Machine-learning estimates for materials that may not exist:

formula  space group  functional  remark  result
Fr2NaAcBr6  Fm-3m  ML-r2SCAN+rVV10  -  effective mass of holes 2.16 m_e
In$_{0.6875}$Al$_{0.0625}$Ga$_{0.25}$P/Cd$_{x}$Mg$_{1-x}$S (x = 0.25) grown on GaAs(001)  -  ML-HSE06 + SOC  this method failed a lab check  valence band lineup (In$_{0.6875}$Al$_{0.0625}$Ga$_{0.25}$P measured from Cd$_{0.25}$Mg$_{0.75}$S) 1.73 eV
monolayer PtS2 on Y(0001)  -  ML-r2SCAN+rVV10  -  unrelaxed work of adhesion 4.60 J/m^2
Ba4Pt3Pd  Pmm2  ML-DFT-r2SCAN  -  bare plasma frequency ω$_{pl}$ 1.60 eV